# Neural-network predictions for materials that may not exist (not first-principles results)

Q: What does ML-MS2 give for monoclinic Ca2B5O9Cl·H2O (Cc)?
A: The E_form is -2.52 eV per atom.

Q: What does ML-r2SCAN give for a-SiO2/(Ti,Sr)O_x/a-HfO2 (Ti:Sr = 75:25 in the interlayer) (remark: a learned potential made the glass; this method failed a lab check; the HfO2 is largely crystalline)?
A: The V_t shift is -0.395 V.